Surrogate-model predictions

Task: estimate the surrogate r2SCAN+rVV10 result for PtAl(100)/potassium tetrachloroplatinate (001) (remark: this method failed a lab check: work of separation).
Answer: ideal work of separation 0.35 J m⁻²

Q: What does surrogate r2SCAN+rVV10 give for Pnma Co2Si(001) on Pmn21 WTe2(001)?
A: The ideal work of separation is 1.02 J m⁻².

Task: estimate the surrogate r2SCAN+rVV10 result for P-6m2 MoP(0001) on Fdd2 PtF4(100) (remark: this method failed a lab check: work of separation).
Answer: ideal work of separation 4.61 J m⁻²

Q: What does surrogate r2SCAN+rVV10 give for polar orthorhombic hafnia-structured zirconia(110) covered by cadmium(0001) (remark: this method failed a lab check: a work of adhesion's change between two substrates)?
A: The ideal work of separation is 0.71 J m⁻².

Task: estimate the surrogate r2SCAN+rVV10 result for Fm-3m TbAs(100) on Pnnm RuP2(010) (remark: this method failed a lab check: work of separation).
Answer: ideal work of separation 1.34 J m⁻²

Task: estimate the surrogate r2SCAN+rVV10 result for trigonal silicon nitride (10-10)/Bi2Al4O9(010).
Answer: ideal work of separation 2.68 J m⁻²

Q: What does surrogate r2SCAN+rVV10 give for C2/m Y2Si2O7(110) on P4/nmm LaOF(100)?
A: The ideal work of separation is 1.53 J m⁻².

Task: estimate the surrogate r2SCAN+rVV10 result for Ta3Al2C(110)/niobium triselenide (001).
Answer: ideal work of separation 2.31 J m⁻²

Q: What does surrogate r2SCAN+rVV10 give for FeCo(110)/tantalum phosphide (103)?
A: The ideal work of separation is 3.56 J m⁻².

Task: estimate the surrogate r2SCAN+rVV10 result for I4/mmm NbGa3(001) on P63/mcm Ti5Si3(10-10).
Answer: ideal work of separation 3.61 J m⁻²

Q: What does surrogate r2SCAN+rVV10 give for Fm-3m Au(111) on Pnma ZrPtGe(101)?
A: The ideal work of separation is 2.59 J m⁻².

Q: What does surrogate r2SCAN+rVV10 give for Fm-3m Li2S(110) on P-43m Cu3TaSe4(110)?
A: The ideal work of separation is 0.75 J m⁻².

Task: estimate the surrogate r2SCAN+rVV10 result for dimolybdenum boride (001)/strontium bismuth tantalate (100) (remark: this method failed a lab check: work of separation).
Answer: ideal work of separation 3.82 J m⁻²

Task: estimate the surrogate r2SCAN+rVV10 result for YLF(112) covered by strontium(111) (remark: this method failed a lab check: a work of adhesion's change between two substrates).
Answer: ideal work of separation 0.51 J m⁻²

Q: What does surrogate r2SCAN+rVV10 give for Ti2AlN(0001)/Bi4Se3(0001)?
A: The ideal work of separation is 2.89 J m⁻².

Task: estimate the surrogate r2SCAN+rVV10 result for Fm-3m Ba2MgWO6(100) on Fd-3m Si(110).
Answer: ideal work of separation 1.67 J m⁻²

Q: What does surrogate r2SCAN+rVV10 give for Pm-3m NdZn(110) on Fd-3m LaMg2(100)?
A: The ideal work of separation is 1.85 J m⁻².

Task: estimate the surrogate r2SCAN+rVV10 result for titanium disilicide (010) [Fddd]/lead bromide (001) (remark: this method failed a lab check: work of separation).
Answer: ideal work of separation 0.78 J m⁻²

Q: What does surrogate r2SCAN+rVV10 give for Ta3B2(110)/beryllium selenide (110) (remark: this method failed a lab check: work of separation)?
A: The ideal work of separation is 1.94 J m⁻².

Task: estimate the surrogate r2SCAN+rVV10 result for FeAl6(111)/chromium(110).
Answer: ideal work of separation 3.83 J m⁻²

Q: What does surrogate r2SCAN+rVV10 give for tantalum dioxide (110)/β-Co(100)?
A: The ideal work of separation is 1.98 J m⁻².

Task: estimate the surrogate r2SCAN+rVV10 result for TmAu(100)/ruthenium aluminide (111).
Answer: ideal work of separation 4.16 J m⁻²

Q: What does surrogate r2SCAN+rVV10 give for P6/mmm La10Si8O3(10-10) on P-31m PbSb2O6(11-20) (remark: this method failed a lab check: work of separation)?
A: The ideal work of separation is 2.7 J m⁻².

Q: What does surrogate r2SCAN+rVV10 give for rhombohedral germanium telluride (11-20)/xenon(110)?
A: The ideal work of separation is 0.19 J m⁻².

Q: What does surrogate r2SCAN+rVV10 give for TaRu(101)/dirhodium phosphide (100)?
A: The ideal work of separation is 5.25 J m⁻².

Task: estimate the surrogate r2SCAN+rVV10 result for NbRh3(100)/neodymium monoselenide (100).
Answer: ideal work of separation 2.78 J m⁻²

Task: estimate the surrogate r2SCAN+rVV10 result for Fm-3m Au(100) on Pnma IrSi(101).
Answer: ideal work of separation 2.72 J m⁻²

Task: estimate the surrogate r2SCAN+rVV10 result for NbRh3(111)/tungsten disilicide (110).
Answer: ideal work of separation 5.02 J m⁻²

Task: estimate the surrogate r2SCAN+rVV10 result for I4/mcm Nb5Si3(110) on C2/m HgCdO2(11-1) (remark: this method failed a lab check: work of separation).
Answer: ideal work of separation 4 J m⁻²

Task: estimate the surrogate r2SCAN+rVV10 result for yttrium tetraboride (001)/niobium arsenide (001).
Answer: ideal work of separation 4.53 J m⁻²

Q: What does surrogate r2SCAN+rVV10 give for HfW2(110)/Y5Ge3(10-10)?
A: The ideal work of separation is 3.59 J m⁻².

Task: estimate the surrogate r2SCAN+rVV10 result for SrTl(100)/CaMgC2O6(10-14) (remark: this method failed a lab check: work of separation).
Answer: ideal work of separation 0.64 J m⁻²